Surrogate-model predictions

- cubic ThTe(110) deposited on orthorhombic CaBr2(110): estimated r2SCAN+rVV10 (remark: this method failed a lab check: work of separation) work of separation 0.4 J/m^2